Estimated by a model fitted to DFT

| compound | functional | remark | work of separation [J/m²] |
|---|---|---|---|
| R-3m KNdS2(0001) on F-43m ZnSe(110) | ML-estimated r2SCAN+rVV10 | - | 0.23 |
| Fm-3m Cu(100) on P21/m Pt6Si5(001) | ML-estimated r2SCAN+rVV10 | - | 3.25 |
| Th(100) (Fm-3m) on a SrF2(111) (Fm-3m) substrate | ML-estimated r2SCAN+rVV10 | this method failed a lab check: work of separation | 0.68 |
| NdMg2(111) (Fd-3m) on a Hf2N2S(0001) (P-3m1) substrate | ML-estimated r2SCAN+rVV10 | this method failed a lab check: work of separation | 2 |
| CuAl2(101) (I4/mcm) on a Li2PdO2(001) (Immm) substrate | ML-estimated r2SCAN+rVV10 | this method failed a lab check: work of separation | 1.58 |
| NbP(001) (I4_1md) on a ZnGa2S4(100) (I-4) substrate | ML-estimated r2SCAN+rVV10 | this method failed a lab check: work of separation | 2.02 |
| Na(110) on NaCl(110) (rock salt structure) | ML-estimated r2SCAN+rVV10 | this method failed a lab check: a work of adhesion's change between two substrates | 0.33 |
| HfB12(100) (Fm-3m) on a Ru(10-10) (P6_3/mmc) substrate | ML-estimated r2SCAN+rVV10 | - | 5.04 |
| Ni2Si(100) (Pnma) on an YB4(001) (P4/mbm) substrate | ML-estimated r2SCAN+rVV10 | - | 3.54 |
| PrHg(110) (Pm-3m) on a BaWO4(001) (I4_1/a) substrate | ML-estimated r2SCAN+rVV10 | this method failed a lab check: work of separation | 0.86 |
| Cu(111) (Fm-3m) on a PtGeSe(010) (Pca2_1) substrate | ML-estimated r2SCAN+rVV10 | this method failed a lab check: work of separation | 1.71 |
| Li(110) on MgB2(10−11) (aluminium diboride structure) | ML-estimated r2SCAN+rVV10 | this method has passed no lab check, and failed one on pairs that react | 1.83 |